At the ML-rev-vdW-DF2 level, LaHF₂ [C2/m] shows a theoretical density of 5.17 g/cm3. At the ML-r2SCAN level, Ti4TaAl5 [P4/mmm] shows a theoretical density of 5.23 g/cm3. At the ML-r2SCAN+rVV10 level, In₄Hg₂O₂SeS₄Br₂ [Pm] shows a theoretical density of 5.79 g/cm3. At the ML-r2SCAN level, V₂Ba₄O₉ [P6̄] shows a theoretical density of 4.95 g/cm3. At the ML-r2SCAN+rVV10 level, MnCoFeSe₃ [P1̄] shows a theoretical density of 5.61 g/cm3. According to ML-HSE06, RhP₂ [P2₁/c] has a theoretical density of 6.10 g/cm3. According to ML-r2SCAN+rVV10, Cu₃PuCaBr₁₂ [P1] has a theoretical density of 4.63 g/cm3. According to ML-r2SCAN, Ni₃Ga₃Hf₈ [R3m] has a theoretical density of 12.1 g/cm3. At the ML-r2SCAN level, CsOsPr₄ [F4̄3m] shows a theoretical density of 6.48 g/cm3. According to ML-r2SCAN, ordered Mg₃Ga₀.₅In₀.₅ [P4/mmm] has a theoretical density of 3.21 g/cm3. At the ML-r2SCAN level, Pd₂ZnZr₈ [C2/m] shows a theoretical density of 7.28 g/cm3. According to ML-r2SCAN, Zn₂Pd₆Si [P6̄2m] has a theoretical density of 10.2 g/cm3. At the ML-r2SCAN level, WGaPr₂N₅ [P2₁/m] shows a theoretical density of 7.43 g/cm3. According to ML-r2SCAN+rVV10, BiSn₂Sc₆Te₃ [C2/m] has a theoretical density of 5.95 g/cm3. According to ML-r2SCAN, Mn₂Au₃Y [Cmmm] has a theoretical density of 11.7 g/cm3. According to ML-r2SCAN, ZnK₃H₅ [I4/mcm] has a theoretical density of 1.99 g/cm3.